# Neural-network predictions for materials that may not exist (not calculations)

According to ML-r²SCAN+rVV10, ZrRh6Zn5 (Cmmm) has an estimated band gap of 0.00 eV.

At the ML-r2SCAN level, the (10-1) surface of LaTeAlO6 (P21/c) shows a surface energy of 1.16 J/m².

At the ML-r²SCAN with HSE06 band edges level, gallium nitride (0001) with an IrGe overlayer (remark: this method failed a lab check) shows an electron barrier of 1.27 eV.

According to ML-r²SCAN+rVV10, the interchange of one Ga atom and one In atom in monoclinic Ga2In3ZnSe3 (C2/m, #12) (charge: 0) has an energy to exchange two nearby atoms of 0.27 eV.

According to ML-r2SCAN, Ni2RhAl3 (P4/mmm) has a plasma frequency of 5.67 eV.

According to ML-r2SCAN, the (120) surface of MgGaGeN3 (Pna21) has a surface energy of 1.85 J/m².

According to ML-r2SCAN, monoclinic GdLa4O7 (Cm, #8) (remark: without LO-TO splitting) has a top optical phonon of 498 cm⁻¹.

At the ML-r2SCAN level, trigonal Fe12NaAs6 (P-31m, #162) shows an energy of formation of -0.07 eV per atom.

According to ML-r²SCAN+rVV10, In2Ta3Te6 (R32) has an energy of formation of -0.35 eV per atom.

According to ML-HSE06 + SOC, the junction between MgS0.8125Se0.0625Te0.125 and aluminum phosphide, pseudomorphic on GaAs(001) (remark: this method failed a lab check) has an electron barrier from the first layer into the second of -0.63 eV.

According to ML-HSE06, tetragonal ZnTlKF4 (I4mm, #107) has an electronic permittivity of 2.67.

At the ML-r2SCAN level, monoclinic Cu2Pd4Ba3 (C2/m, #12) shows an estimated band gap of 0.00 eV.

According to ML-r²SCAN+rVV10, the Ti3O (10-10)/hafnium disulfide (0001) interface (remark: this method failed a lab check) has a work of separation of 2.04 J/m².

According to ML-r2SCAN, a neutral missing Fe atom (v_Fe) in monoclinic Pt3Pd2Fe4 (C2/m, #12) (iron chemical potential at its upper limit) has a defect formation energy of 1.31 eV.

At the ML-r2SCAN level, hexagonal Sc4SiC2S (P-6m2, #187) shows an energy of formation of -1.09 eV per atom.

At the ML-r2SCAN level, Ta20V4AsS3 (P4mm) shows an energy of formation of -0.30 eV per atom.

According to ML-r2SCAN, Li2BaSbP (I4mm) has a hole mass of 0.39 m_e.

At the ML-r²SCAN+rVV10 level, the TiO2-terminated strontium titanate (001) (cubic perovskite type)/gold (001) interface (remark: this method failed a lab check) shows a work of separation of 0.93 J/m².

According to ML-r²SCAN+U, CaPtVO6 (P-31c) has a shear modulus of 46.2 GPa.

According to ML-r²SCAN+U, rhombohedral TlF3 (R-3, #148) has a bulk modulus of 39.1 GPa.

According to ML-HSE06, a (001) slab of orthorhombic ZnOHBr (P212121, #19) (from the bulk band edges) has an ionization potential of 7.86 eV.

At the ML-r²SCAN with HSE06 band edges level, Dy substituting for Na (Dy_Na) in cubic PtNa2H6 (Fm-3m, #225) (remark: further charges may be stable; 4f levels left out) shows a transition level above valence band (+1/0) of 4.31 eV.

According to ML-r2SCAN, a (120) slab of orthorhombic Ni2Co2Pt (Cmmm, #65) has an adsorption energy of F by r2SCAN of -0.63 eV.

According to ML-r2SCAN, crystalline Rh3Nb deposited on hafnium oxide, with 4.5 interfacial O atoms per nm² (remark: a learned potential made the glass) has a unrelaxed work of separation of 3.35 J/m².